Estimates, from a fitted model

# ML-estimated volume modulus [GPa]; ML-estimated Debye temperature [K]
BaCaSc2CuO6 = 120, 470
LiCeTe2 (lithium cerium telluride) = 37, 190
cubic Ge3P4 (Fd-3m, cubic) = 74, 430
W0.03Pt0.97 = 290, 230
HfBi2S5 = 42, 210
Mg3P0.8955Bi0.0995As0.995Te0.01 = 56, 360
ScBiBr2O2 = 43, 210
intermetallic Al0.8Co5.372Rh0.948W0.88 = 220, 450